| crystal | space group | theory | result |
|---|---|---|---|
| tetragonal Pt12Mg5 (100) surface | P4/n | ML-BEEF-vdW, on RPBE's structures | adsorption energy of H by BEEF-vdW -0.49 eV |
| monoclinic As2TeO2 (100) surface | C2/m | ML-RPBE | adsorption energy of N by RPBE 2.19 eV |
| monoclinic Ni5Cu6 (10-1) surface | C2/m | ML-RPBE | adsorption energy of O by RPBE 0.33 eV |
| monoclinic ZrSc7Ta7B4Os15 (001) surface | Cm | ML-RPBE | adsorption energy of Cl by RPBE -2.24 eV |
| cubic Ir2RuGe (110) surface | Fm-3m | ML-BEEF-vdW, on RPBE's structures | adsorption energy of CH3 by BEEF-vdW 0.74 eV |
| orthorhombic Hf6Ti18S7O (221) surface | Cmmm | an ML model of the study of adsorption in HSE06+D4 (starting from r2SCAN+rVV10's structures) | adsorption energy of H by HSE06+D4 -1.51 eV |
| rhombohedral K4La3PaS8 (0001) surface | R-3m | ML-RPBE | adsorption energy of COOH by RPBE -0.91 eV |
| hexagonal TiHSe (10-11) surface | P-6m2 | an ML model of the study of adsorption in HSE06+D4 (starting from r2SCAN's structures) | adsorption energy of N by HSE06+D4 -0.65 eV |